Machine-learning estimates for known or invented materials.

When Ti₂₆As₁₄Se₆₀ glass is calculated with ML-r²SCAN+rVV10 (remark: a learned potential made the glass), the elastic modulus (E) is 32 GPa. We ran ML-r²SCAN+rVV10 on 83.7Ta₂O₅–8.7Al₂O₃–7.7ZrO₂ glass (mol%) (remark: a learned potential made the glass) and found that its elastic modulus (E) is 93 GPa. We ran ML-r²SCAN+rVV10 on Ga₂₃S₇₇ glass (remark: a learned potential made the glass) and found that its elastic modulus (E) is 19 GPa. When non-crystalline Na₈₅Fe₁₅ (mass density 2.094 g cm⁻³) is calculated with ML-r²SCAN+rVV10 (remark: a learned potential made the glass), the elastic modulus (E) is 24 GPa.